A fitted model's guesses.

| Crystal | Space group | Functional | Result |
|---|---|---|---|
| orthorhombic Cs₄UPd₂Br₅Cl₆ | Cmmm, No. 65 | ML-r2SCAN+rVV10 | volume 33.6 Å³ per atom |
| RbAu2Sb2 | C2/m | ML-r2SCAN+rVV10 | states at Fermi level with spin-orbit coupling 0.309 per eV per atom |